# Properties predicted by machine learning

With ML-r2SCAN with HSE06's shift, we obtain for non-crystalline Si₀.₅₈Ba₀.₄₂O₁.₅₈ (remark: a learned potential made the glass; this method failed a lab check) a predicted Tauc gap energy ET of 5.99 eV.